Surrogate-model predictions

Task: estimate the estimated HSE06 result for Fe on the Ga site paired with an extra, interstitial K atom in hexagonal GaN.
Answer: pair binding energy at total charge +1 0.11 eV

Q: What does ML-HSE06 give for a complex of B at an In site and Li in place of one Zn atom in InGaZnO4 in P2/m (an ordered alloy)?
A: The reaction energy gain for B_In(+1) + Li_Zn(+1) → B_In–Li_Zn(+2) is 0.46 eV.